Provenance: each value below was estimated by a machine-learned model emulating the named method, and none was calculated or measured. Some random noise has been added.

The work of separation obtained with ML-r2SCAN for the Ca(111)/N-ended ε-Fe2N-type Ta2N(11-21) interface after the addition of 1.62 ML of H (remark: not checked against measurements) is about 0.8 J/m2.
For a system consisting of Rh(111) in contact with rock salt-type VN(001) across an interface containing Si at 1/4 monolayer coverage (remark: this method has passed no lab check, and failed one on pairs that react), the ML-r2SCAN+rVV10 relaxed work of separation is 2.3 J/m².
For Al(111) in contact with B-ended aluminium diboride-type ZrB2(0001) across an interface containing O at a coverage of 3/4 ML (remark: not checked against measurements), we find the ML-r2SCAN relaxed adhesion energy (work per area to split the interface, minimized over which surface keeps the impurity) to be about 1.3 J/m2.
The short answer is that the ML-r2SCAN+rVV10 relaxed separation work (lower of the values for leaving the impurity on the film or on the substrate) for Re(0001) on CrB-type VB(111) with F impurities at 1.0e15 cm⁻² trapped beneath the film (remark: this method has passed no lab check, and failed one on pairs that react) is about 1.25 J/m2.
Using ML-r2SCAN+rVV10, we find that the impurity-modified work of separation for the Os(0001)/rutile-type GeO2(110) interface with Al impurities at 7.0e14 cm⁻² (remark: this method failed a lab check: a work of adhesion's change between two substrates) is about 1.9 J/m².
Density functional theory with ML-r2SCAN+rVV10 puts the impurity-modified work of separation for an overlayer of Pt(111) on delafossite-type PtCoO2(01-12) with S at an areal density of 11.6 nm^-2 at the buried interface (remark: this method has passed no lab check, and failed one on pairs that react) at 1.45 J/m².
The value we adopt for the ML-r2SCAN+rVV10 film-substrate work of separation (including relaxation, with the impurity remaining on the surface where it is more stable) of the Nb(110)/Ti-ended Ti2AlN(0001) (211 MAX structure) boundary decorated with C at a dose of 3.9e14 cm^-2 (remark: this method has passed no lab check, and failed one on pairs that react) is 5.6 J/m².
Estimated interfacial work of separation (both surfaces relaxed, impurity retained by the one that binds it more strongly) for an overlayer of Pd(111) on polar orthorhombic hafnia-type HfO2(210) with F at a coverage of 0.50 ML at the buried interface (remark: not checked against measurements) (ML-r2SCAN): 1.3 J/m2.
Method: ML-r2SCAN; property: interfacial work of separation (both surfaces relaxed, impurity retained by the one that binds it more strongly); structure: the interface between Sn(100) and KCl(001) (rock salt structure) containing a sheet density of 1.2e15 F atoms per cm² (remark: not checked against measurements); value: 0.22 J/m2.
For the Zn(0001)/CrB-type TaB(111) stack with 11.1 Cl atoms per square nanometre between the layers (remark: this method has passed no lab check, and failed one on pairs that react), the relaxed work of separation at the ML-r2SCAN+rVV10 level of theory is 0.56 J/m2.
The interfacial work of separation obtained with ML-r2SCAN+rVV10 for an interface holding N at an areal density of 10.7 nm^-2 between Os(0001) and caesium chloride-type RuSi(110) (remark: this method has passed no lab check, and failed one on pairs that react) is about 2.4 J/m².
Checked the ML-r2SCAN relaxed work of adhesion for a layer of Pt(111) on a substrate of PtCoO2(01-12) (delafossite structure) with O impurities at 1.2e15 cm⁻² sandwiched between them (remark: not checked against measurements) and got 1.0 J/m2.
For the relaxed interfacial work of separation for an interface holding 5.6e14 B atoms per square centimetre between Pt(111) and CaF2(111) (fluorite structure) (remark: not checked against measurements), the ML-r2SCAN value is 0.57 J/m2.
Turning to Al3Sc(111) in contact with NbB(010) (CrB structure) across an interface containing 1/4 ML of F (remark: not checked against measurements), the ML-r2SCAN relaxed separation work (lower of the values for leaving the impurity on the film or on the substrate) amounts to 2.56 J/m2.
The ML-r2SCAN+rVV10 value of the film-substrate work of separation (including relaxation, with the impurity remaining on the surface where it is more stable) for ζ-Fe2N-type V2C(110) coated with TiN(001), with an amount of H equivalent to 0.25 ML at the boundary (remark: this method has passed no lab check, and failed one on pairs that react) is 2.2 J/m².
Question: For W(110) deposited over S at 9.7 atoms per nm² on SiO2(0001) (quartz structure) (remark: this method failed a lab check: a work of adhesion's change between two substrates), what is the relaxed adhesion energy (work per area to split the interface, minimized over which surface keeps the impurity) in ML-r2SCAN+rVV10? Answer: 0.40 J/m2.
